Approximate values from a learned model (not first-principles results):

Task: estimate the ML-r2SCAN result for amorphous Zr57Ni22P13B8 (remark: a learned potential made the glass).
Answer: ΔE_f -0.55 eV/atom